Q: What does ML-r2SCAN meta-GGA give for La4OsRu2W2Au5 (Pm-3m)?
A: The Debye temperature is 203 K.

Q: What does ML-r2SCAN meta-GGA give for Pd3CuSb6 (R-3m)?
A: The interband ε2 (3 eV) is 11.9.

Q: What does ML-r2SCAN meta-GGA give for Ba3AsN (Pnma)?
A: The vibrational free energy (1000 K) is -509 meV/atom.

Task: estimate the ML-r2SCAN meta-GGA result for EuZnB5O10 (P21/c).
Answer: distance to the next valence band of its spin 0.000 eV

Task: estimate the ML-r2SCAN meta-GGA result for GdIr2Si (Pnma).
Answer: permittivity at 633 nm (ε2) 22.5

Q: What does ML-r2SCAN meta-GGA give for Li2Pa4O11 (R-3c)?
A: The zero point energy is 58.1 meV/atom.

Q: What does ML-r2SCAN meta-GGA give for Th2AlN (R-3m)?
A: The width of hyperbolic range is 0.000 eV.

Task: estimate the ML-r2SCAN meta-GGA result for Zn7Au5 (C2/m).
Answer: sunlight absorbed by an opaque piece 21.5 %

Q: What does ML-r2SCAN meta-GGA give for La3Zn8Ni (I4/mcm)?
A: The reflectance (450 nm) is 60.9 %.

Task: estimate the ML-r2SCAN shifted to the HSE06 gap result for K2SbO2(MnO4) (Pnma).
Answer: onset of direct absorption at 1 per μm 3.29 eV

Q: What does ML-DFT (PBEsol) give for Sr4As2Se (I4/mmm)?
A: The volume is 32.5 Å³ per atom.

Q: What does ML-r2SCAN meta-GGA give for Mg2Ni4Si3 (Cmce)?
A: The highest plasma frequency is 4.65 eV.